Task: estimate the ML-r²SCAN+rVV10 with HSE06 band edges result for the hexagonal tantalum diboride (0001)/tetragonal Ca<sub>4</sub>Sb<sub>2</sub>O(001) contact (remark: this method failed a lab check).
Answer: Schottky barrier Φ<sub>n</sub> 0.0 eV

Task: estimate the ML-r²SCAN+rVV10 with HSE06 band edges result for the cubic hafnium carbide (100)/monoclinic tantalum pentoxide (100) contact (remark: this method failed a lab check).
Answer: Schottky barrier Φ<sub>n</sub> 1.0 eV

Q: What does ML-r²SCAN+rVV10 with HSE06 band edges give for P4/mmm PdHg(101) on I-42d ZnSnSb2(110) (remark: this method failed a lab check)?
A: The Schottky barrier Φ<sub>n</sub> is 0.2 eV.

Q: What does ML-r²SCAN+rVV10 with HSE06 band edges give for the cubic vanadium dihydride (111)/tetragonal tin dioxide (100) contact (remark: this method failed a lab check)?
A: The Schottky barrier Φ<sub>n</sub> is -0.3 eV.

Q: What does ML-r²SCAN+rVV10 with HSE06 band edges give for the orthorhombic SrSn(010)/tetragonal tungsten trioxide (001) contact (remark: this method failed a lab check)?
A: The Schottky barrier Φ<sub>n</sub> is -0.7 eV.

Q: What does ML-r²SCAN+rVV10 with HSE06 band edges give for the tetragonal zirconium silicon sulfide (001)/rhombohedral KLaO<sub>2</sub>(0001) contact (remark: this method failed a lab check)?
A: The Schottky barrier Φ<sub>n</sub> is 4.4 eV.

Task: estimate the ML-r²SCAN+rVV10 with HSE06 band edges result for Cmcm ZrSi(010) on Pnma Sr3GeO(010) (remark: this method failed a lab check).
Answer: Schottky barrier Φ<sub>n</sub> 0.8 eV

Q: What does ML-r²SCAN+rVV10 with HSE06 band edges give for the NaCl-type holmium arsenide (100)/cubic SrN<sub>2</sub>O<sub>6</sub>(111) contact (remark: this method failed a lab check; 4f levels left out)?
A: The Schottky barrier Φ<sub>n</sub> is 0.6 eV.